Approximate values from a learned model (not simulated directly)

We ran ML-r2SCAN+rVV10 on Cu2CdSnTe3S [Cm, no. 8] and found that its hole mass is 0.49 m_e. When MnCl2·4H2O [P21/c] is calculated with ML-r2SCAN+U, the hole mass is 15.8 m_e. When K3SmHo3ZrSc3S14 [P-1] is calculated with ML-r²SCAN, the hole mass is 0.98 m_e. We ran ML-r2SCAN+rVV10, averaged at 300 K on Ag2MgSnS4 [I-42m, no. 121] and found that its mean hole mass is 1.11 mₑ. When Mg3O2F2 [P21/c, no. 14] is calculated with ML-r²SCAN, the hole mass is 3.6 m_e. We ran ML-r2SCAN+U on BaMn(SO4)2 [P321, no. 150] and found that its hole mass is 11.8 m_e. We ran ML-r²SCAN on Ca2Ge2S5 [P21/c] and found that its hole mass is 1.49 m_e. We ran ML-r2SCAN+rVV10 on Ba3La4U2Zn3P12 [P2/c, no. 13] and found that its hole mass is 1.23 m_e.